Estimates, from a fitted model

For each compound: ML-estimated fundamental band gap [electronvolts]; ML-estimated energy of formation [eV atom⁻¹]; ML-estimated total thermal conductivity [W/(m K)]; ML-estimated melting temperature [kelvins]
Cu$_{1.83}$Ag$_{0.17}$ZnSnS$_{4}$ | 1.49 -0.58 2.98 1249
Te$_{3}$Sn$_{4}$S | 0.38 -0.35 1.07 959
Co$_{0.05}$Ba$_{0.95}$Lu$_{2}$Se$_{4}$ | 2.00 -2.1 1.24 1824
Mn$_{0.4}$Cd$_{1.6}$SiTe$_{4}$ | 1.36 -0.38 0.73 958
Na$_{5}$Tl$_{4}$SbO$_{11}$ | 2.56 -1.4 1.89 1233
BeBr0.2I1.8 | 5.01 -0.73 1.80 736
FeH$_{9}$N$_{3}$Cl$_{3}$ (P$\bar{1}$, no. 2) | 3.01 -0.62 1.76 497
Na2ZnGe2Te6 | 1.09 -0.45 0.69 749
BeSb$_{2}$ (P2$_{1}$/c, no. 14) | 0.63 -0.05 11.3 1011
CsInSi$_{2}$S$_{6}$ | 3.19 -1.0 0.92 1146
Ru$_{0.85}$Rh$_{0.15}$S$_{1.9}$ | 1.16 -0.65 12.3 1697
KNb$_{0.51}$Ta$_{0.49}$O$_{3}$ (Amm2, no. 38) | 3.28 -2.9 6.5 1925
Bi$_{3}$NbO$_{7}$ | 2.70 -1.8 0.88 1400
As$_{4}$Mg$_{9}$O$_{15}$ | 5.00 -2.5 3.94 1548
RbLaW2O6 | 0.79 -2.5 6.9 1846
MgAgPO$_{4}$ | 4.47 -2.3 1.85 1263
CsCeO$_{2}$ | 3.04 -3.0 1.69 1924
In$_{2}$Se$_{2.14}$Te$_{0.86}$ (P6$_{1}$, no. 169) | 1.57 -0.58 0.91 1063
Eu$_{3}$Bi$_{4}$S$_{8.82}$O$_{0.18}$ | 1.07 -1.2 0.93 1358
EuInCu3Se4 | 1.40 -0.8 1.10 1257
Co$_{1.92}$Mn$_{0.08}$O$_{3}$ | 1.35 -1.3 11.6 1664
C$_{7}$Br$_{6}$ | 2.96 0.14 2.60 552
Ta$_{0.08}$Nb$_{0.92}$CsSe$_{2}$O$_{7}$ | 4.02 -1.8 1.20 1069
DyCoSBr3Cl | 2.29 -1.4 0.95 801